Predictions of a model fitted to DFT for materials that may not exist:

CdNa$_{2}$Se$_{2}$ [Ibam] by ML-r2SCAN => static dielectric constant ε$_{0}$ 11.2
Zr4AlGe2 [Cmcm], (130) surface by ML-PBEsol => work function Φ 4.10 eV